Estimated by a model fitted to DFT

crystal & theory & remark & interfacial work of separation [J m-2] \\
\hline
Pm-3m Fe4N(111) on P63mc ZnO(10-10) & ML-r2SCAN+rVV10 & this method failed a lab check: work of separation & 2.1 \\
ScPt$_3$ (111)/tantalum nitride (10$\bar{1}$0) (P$\bar{6}$m2) interface & ML-r2SCAN+rVV10 & - & 2.3 \\
gold (100)/Ti$_5$Te$_4$ (100) interface & ML-r2SCAN+rVV10 & - & 1.2 \\
sodium (111)/Sr$_2$Nb$_5$O$_9$ (001) interface & ML-r2SCAN+rVV10 & - & 1.2 \\
praseodymium oxysulfide (0001)/sodium selenide (111) interface & ML-r2SCAN+rVV10 & - & 0.4 \\
Ti$_8$C$_5$ (0001)/MgAu (111) interface & ML-r2SCAN+rVV10 & - & 3.2 \\
tin dioxide (100)/strontium fluoride (110) interface & ML-r2SCAN+rVV10 & - & 0.9 \\
Nb$_3$Se$_4$ (11$\bar{2}$0)/cubic carbon (100) interface & ML-r2SCAN+rVV10 & this method failed a lab check: work of separation & 1.4 \\